Predictions of a model fitted to DFT (not simulated directly).

When BOS [P1] is calculated with ML-r2SCAN+rVV10, the effective mass of holes is 0.83 m_0.
When the interchange of one N atom and one Na atom in Na5V4N8 [P1] (charge: 0) is calculated with ML-r2SCAN, the formation energy of a pair of neighbouring anti-site defects is 3.60 eV.
We ran ML-HSE06 on Au2MnO4 [I41/amd] and found that its optical permittivity ε_opt is 6.07.
We ran ML-r2SCAN on LaTa6S8 [R-3] and found that its free-carrier plasma frequency is 1.99 eV.
We ran ML-r2SCAN with hybrid band edges on the interface between Nb0.7Zr0.3O2.01N0.22 and InGaP2 (remark: a learned potential made the glass; this method failed a lab check) and found that its electron injection barrier is 0.59 eV.
When the (021) surface of Ca3ZrB [Cmcm] is calculated with ML-r2SCAN+rVV10, the E_vac − E_F is 2.96 eV.
When ML GaSe/NiAl(110) is calculated with ML-r2SCAN+rVV10, the unrelaxed work of separation W_sep is 0.32 J/m².
We ran ML-GW (G0W0 from r2SCAN) on Cd3MgS4 [P-43m] and found that its predicted band gap is 3.13 eV.
We ran ML-r2SCAN on Sr2Ca3In2Pb2Br16 [P42nm] and found that its predicted band gap is 3.28 eV.
When amorphous Hf0.93Al0.07OxNy (N/(N+O) = 0.27) is calculated with ML-r2SCAN (remark: a learned potential made the glass), the ε(0) is 21.8.
When the (-111) surface of Cu5AlSi2Se8 [P1] is calculated with ML-r2SCAN, the surface energy γ is 0.37 J/m².
When the crystalline Al3SiN4–HfO2 interface, with 4.5 interfacial O atoms per nm² is calculated with ML-r2SCAN (remark: a learned potential made the glass), the unrelaxed work of separation is 4.91 J/m².
When the interchange of one Ca atom and one Ba atom in BaCa2LaPt [P4/mmm] (charge: 0) is calculated with ML-r2SCAN, the formation energy of a pair of neighbouring anti-site defects is 0.28 eV.
We ran ML-HSE06 on the (001) surface plane of TlInTe2 [I4/mcm] (from the bulk band edges) and found that its ionisation energy is 4.71 eV.
When R-3 CrGeTe3(0001) on Cmcm InI(010), coincidence cell 2 is calculated with ML-r2SCAN+rVV10 (remark: this method failed a lab check), the work of separation (WoS) is 0.27 J/m².
We ran ML-r2SCAN+rVV10 with HSE06 band edges on a Fm-3m Ir(110)/F-43m BeTe(110) Schottky contact (remark: this method failed a lab check) and found that its E_c − E_F at the interface is 1.50 eV.
We ran ML-r2SCAN on amorphous N8Ni9Si83 (2.215 g/cc) (remark: a learned potential made the glass) and found that its ε(0) is 16.7.
When the (11-20) surface of CuZnScO3 [R3m] (from the bulk band edges) is calculated with ML-r2SCAN, the ionisation energy is 4.36 eV.
We ran ML-HSE06 on NaMgScWO6 [R3] and found that its predicted band gap is 4.87 eV.
We ran ML-PBEsol+U on Mg2VO3 [P-3m1] and found that its optical permittivity ε_opt is 4.16.
We ran ML-r2SCAN on the (120) surface of LiMg2AlTeSe3 [Pmn21] and found that its surface energy γ is 0.41 J/m².
We ran ML-r2SCAN+rVV10 on La2RhTe [R-3m] and found that its incompressibility is 65 GPa.
When Rb2TlTa(O2)4 [I-42m] is calculated with ML-r2SCAN, the predicted band gap is 2.04 eV.
When the (010) surface plane of Hf3PbN [Cmcm] is calculated with ML-r2SCAN, the E_vac − E_F is 4.49 eV.
We ran ML-HSE06 on Cs3Sr(PO4)Te [Pmc21] and found that its predicted band gap is 3.42 eV.
We ran ML-r2SCAN on the (211) surface plane of Zr6Pt7Al16 [Fm-3m] and found that its surface energy γ is 1.94 J/m².
We ran ML-r2SCAN+rVV10 with HSE06 band edges on an I41md NbP(001)/P21/c La2SiO5(100) Schottky contact (remark: this method failed a lab check) and found that its E_c − E_F at the interface is 1.74 eV.
When Pd2O3S [P-3m1] is calculated with ML-r2SCAN+rVV10 (remark: without LO-TO splitting), the highest-frequency Γ mode without LO–TO splitting is 808 cm-1.
We ran ML-r2SCAN on K2Si2Ge3Os4Se3S8 [P-1] and found that its average electron effective mass is 0.88 m_0.
We ran an ML model of the study of adsorption in HSE06 (starting from r2SCAN's structures) on the (110) surface plane of Ba6VO8 [Fm-3m] and found that its HSE06 adsorption energy of H is -0.71 eV.
We ran ML-r2SCAN on Au3Pt on amorphous ZrO2 with 7 O/nm² between them (remark: a learned potential made the glass) and found that its unrelaxed work of separation is 2.50 J/m².
When Ba(H2PO4)2 [Pccn] is calculated with ML-r2SCAN, the shear modulus of elasticity is 19.0 GPa.